Na3PaF8(112) [I4/mmm]/BaS(100) [Fm-3m] | ML-r²SCAN+rVV10 with HSE06 band edges | CBO (film − the substrate) -1.08 eV
R-3m CdCN2(01-12) on I4/mmm Ba2ZrO4(001), fit 2 | ML-r²SCAN+rVV10 with HSE06 band edges | CBO (film − the substrate) -0.53 eV
Ge(110) [Fd-3m]/NaRhO2(10-14) [R-3m], coincidence cell 3 | ML-r²SCAN+rVV10 with HSE06 band edges | CBO (film − the substrate) -1.44 eV
InAs(110) [F-43m]/HfZrO4(001) [P-1] [baddeleyite (001)] | ML-r²SCAN+rVV10 with HSE06 band edges | CBO (film − the substrate) -2.03 eV
SrZnO2(001) [Pnma]/LaAsTe(100) [Pnma] | ML-r²SCAN+rVV10 with HSE06 band edges | CBO (film − the substrate) 0.07 eV
ZrO2(001) [P42/nmc]/Bi2TeO6(010) [Cmce] | ML-r²SCAN+rVV10 with HSE06 band edges | CBO (film − the substrate) 2.14 eV
ScF3(110) [Pm-3m]/LaCrO3(100) [Pnma] | ML-r²SCAN+rVV10 with HSE06 band edges | CBO (film − the substrate) 0.40 eV
BaTiO3(010) [Amm2]/BAs(110) [F-43m] | ML-r²SCAN+rVV10 with HSE06 band edges | CBO (film − the substrate) -1.59 eV
CaCO3(0001) [R-3c]/SnO2(110) [P42/mnm] | ML-r²SCAN+rVV10 with HSE06 band edges | CBO (film − the substrate) 5.03 eV
RbDyO2(10-11) [R-3m]/Ba3In2O6(001) [I4/mmm] | ML-r²SCAN+rVV10 with HSE06 band edges (remark: 4f levels left out) | CBO (film − the substrate) 2.42 eV
GaAs(110) [F-43m]/AlAsO4(01-12) [P3121] | ML-r²SCAN+rVV10 with HSE06 band edges | CBO (film − the substrate) -1.13 eV
InGaN2(010) [Pmc21] [wurtzite (10-10)]/Zn2SiO4(21-31) [R-3] | ML-r²SCAN+rVV10 with HSE06 band edges | CBO (film − the substrate) -1.48 eV
Mg3P2(100) [Ia-3]/GaAs(110) [F-43m], coincidence cell 2 | ML-r²SCAN+rVV10 with HSE06 band edges | CBO (film − the substrate) -0.10 eV
YNiBi(110) [F-43m]/BaB2Se6(001) [Cmce] | ML-r²SCAN+rVV10 with HSE06 band edges | CBO (film − the substrate) -0.77 eV
MgSe(100) [Fm-3m]/Y2O3(110) [Ia-3] | ML-r²SCAN+rVV10 with HSE06 band edges | CBO (film − the substrate) -0.80 eV
InSe(0001) [P63/mmc]/BaSrTi2O6(110) [I4mm] [perovskite (100)] | ML-r²SCAN+rVV10 with HSE06 band edges | CBO (film − the substrate) -1.11 eV